Estimated by a model fitted to DFT

formula	theory	remark	work of separation [J/m²]
Pnma PdSi(111) on Pm-3m ScPt3(110)	ML-r2SCAN+rVV10	-	4.22
hexagonal Mo2GaC(0001)/rhombohedral B6P(0001)	ML-r2SCAN+rVV10	this method failed a lab check: work of separation	4.91
hexagonal NaO(0001)/rhombohedral Ba2BiSbO6(0001)	ML-r2SCAN+rVV10	-	1.17
Tl(0001) on orthorhombic perovskite-structured LaScO3(100)	ML-r2SCAN+rVV10	this method failed a lab check: a work of adhesion's change between two substrates	0.63
orthorhombic Pd7Se4(010)/cubic SrO(100)	ML-r2SCAN+rVV10	this method failed a lab check: work of separation	0.97
Cu(001) on In2O3(110) (bixbyite type)	ML-r2SCAN+rVV10	this method failed a lab check: a work of adhesion's change between two substrates	1.72
Pd(001) on N-terminated ε-Fe2N-structured Ta2N(0001)	ML-r2SCAN+rVV10	this method has passed no lab check, and failed one on pairs that react	2.66
P-6m2 ZrTe(11-20) on I41/amd YSi2(103)	ML-r2SCAN+rVV10	-	1.54
CrB-type NiB(111)/hexagonal Pt2Si3(10-10)	ML-r2SCAN+rVV10	-	2.23
P63/mmc V2AlC(0001) on R-3c AlF3(01-12)	ML-r2SCAN+rVV10	this method failed a lab check: work of separation	0.94
orthorhombic Fe3Al2Si4(010)/cubic SrMg(110)	ML-r2SCAN+rVV10	-	2.17
B2 ErMg(111)/tetragonal TiSb2(112)	ML-r2SCAN+rVV10	-	2.65
Pd(001) on fluorite-structured NiSi2(110)	ML-r2SCAN+rVV10	this method has passed no lab check, and failed one on pairs that react	4.12
zinc-blende AlSb(110)/rhombohedral CaCN2(01-12)	ML-r2SCAN+rVV10	-	0.43
cubic NiAl(110)/InSe(0001) (P-6m2)	ML-r2SCAN+rVV10	this method failed a lab check: work of separation	0.35
I4/mcm Mo2B(001) on P-4m2 CdZnTe2(001) [zincblende (100)]	ML-r2SCAN+rVV10	this method failed a lab check: work of separation	2.25
cubic Ti2C(110)/cubic Ni3Ge(110)	ML-r2SCAN+rVV10	-	5.22
In(101) on rhombohedral trifluoride-structured AlF3(01−12)	ML-r2SCAN+rVV10	this method failed a lab check: a work of adhesion's change between two substrates	0.26
tetragonal ZrO2(001)/tetragonal Cu2ZnGeSe4(001)	ML-r2SCAN+rVV10	-	0.42
hexagonal YB2(11-20)/cubic KHgF3(110)	ML-r2SCAN+rVV10	this method failed a lab check: work of separation	3.42
tetragonal MgSiAs2(101)/tetragonal CdSnAs2(100)	ML-r2SCAN+rVV10	-	1.13
orthorhombic Bi2O2S(110)/tetragonal BaTiO3(100)	ML-r2SCAN+rVV10	-	1.05
hexagonal Mo2GaC(10-10)/tetragonal CuAu(101)	ML-r2SCAN+rVV10	-	1.94
tetragonal AgInS2(101)/rhombohedral GeTe(11-20)	ML-r2SCAN+rVV10	-	0.49